orthorhombic titanium nickel boride TiNiB3(001) (Cmcm); ML-r²SCAN; E_vac − EF 5.0 eV
orthorhombic Rh2SbAs(101) (Pmn21); ML-r²SCAN; E_vac − EF 4.9 eV